According to ML-r2SCAN, ZnFeCr4Se8 in No. 12 (remark: without LO-TO splitting) has a top zone-centre optical mode of 283 cm-1.
At the ML-r²SCANh level, Ba3CeMn2FeO11 in No. 147 (remark: without LO-TO splitting) shows a top zone-centre optical mode of 747 cm-1.